Values estimated by a neural network

- Ti6Hf2O7 (space group Fm-3m): ML-r²SCAN phonon-limited resistivity at 300 K 77 μΩ cm
- RhMnGe (space group Ima2): ML-r²SCAN phonon-limited resistivity at 300 K 66 μΩ cm
- RuZr (space group Pnma): ML-GGA-PBEsol phonon-limited resistivity at 300 K 28.3 μΩ cm
- ScYAsSe (space group P6<sub>3</sub>/mmc): ML-r²SCAN phonon-limited resistivity at 300 K 31.0 μΩ cm
- LaNd3Mn3CuP6 (space group C2/m): ML-r²SCAN phonon-limited resistivity at 300 K 103 μΩ cm
- CsCl-type CdPr: ML-GGA-PBEsol phonon-limited resistivity at 300 K 47 μΩ cm
- PdIr<sub>2</sub>Rh<sub>3</sub> (space group P4/mmm): ML-r²SCAN phonon-limited resistivity at 300 K 10.8 μΩ cm
- Cd<sub>8</sub>Sm<sub>3</sub> (space group R-3m): ML-r²SCAN phonon-limited resistivity at 300 K 55 μΩ cm
- Sc6As5 (space group C2/m): ML-GGA-PBEsol phonon-limited resistivity at 300 K 34.8 μΩ cm
- Y2CoGa8 (space group P4/mmm): ML-r²SCAN phonon-limited resistivity at 300 K 20.6 μΩ cm
- PtTe (space group R-3m): ML-r²SCAN phonon-limited resistivity at 300 K 13.7 μΩ cm
- ZrTiAsP (space group P63mc): ML-r²SCAN phonon-limited resistivity at 300 K 29.1 μΩ cm
- Ti<sub>5</sub>S<sub>4</sub> (space group I4/m): ML-r²SCAN phonon-limited resistivity at 300 K 131 μΩ cm
- In<sub>2</sub>Ba<sub>3</sub> (space group P4<sub>3</sub>2<sub>1</sub>2): ML-r²SCAN phonon-limited resistivity at 300 K 220 μΩ cm
- GeAl<sub>3</sub> (space group Pm-3m): ML-r²SCAN phonon-limited resistivity at 300 K 5.5 μΩ cm
- NiMgSc<sub>2</sub> (space group P4/mmm): ML-PBEsol with spin–orbit coupling phonon-limited resistivity at 300 K 24.4 μΩ cm